Estimates from a network trained on simulations for known or invented materials:

(10-1) Rb<sub>6</sub>NaPb<sub>5</sub>Br<sub>18</sub> surface (space group P-1) by ML-r²SCAN+rVV10 → surface energy 0.24 J/m2